Surrogate-model predictions

Calculations on the ($\mathrm{Zn_{Ga}}$ + $\mathrm{Be_{In}}$) complex in InGaZnO$_{4}$ (IGZO) (P2/m) (an ordered alloy) with estimated hybrid DFT (HSE06) (remark: shallow levels aren't counted) yield a (2−/−) thermodynamic transition level above the valence band edge of 1.25 eV.

Calculations on the ($\mathrm{P_{O}}$ + $\mathrm{Cl_{O}}$) complex in hexagonal lanthanum(III) oxide with surrogate hybrid DFT (HSE06) (remark: shallow levels aren't counted) yield a (2−/−) thermodynamic transition level above the valence band edge of 5.11 eV.